Estimates, from a fitted model

For each compound: ML-estimated characteristic Debye temperature [kelvins]; ML-estimated thermal conductivity [W/(m K)]; ML-estimated enthalpy of formation from the elements [eV per atom]; ML-estimated melting point [K]
Al0.7V1.3Fe2 = 531 18.6 -0.27 1719
EuCu2GeO2Se2 (P3221, trigonal) = 243 1.44 -1.39 1255
Re7Pd3 = 414 50.0 -0.09 2473
Hf2.3Ni2Sn0.7 = 301 11.4 -0.57 1791
CeIr1.95Rh0.05 = 223 6.8 -0.74 2129
LuFeCu4 = 290 21.5 -0.14 1237
CsZr0.28W1.72O6 = 282 1.48 -2.41 1336
Ta2PNi3 (P63/mmc, hexagonal) = 363 7.2 -0.58 1847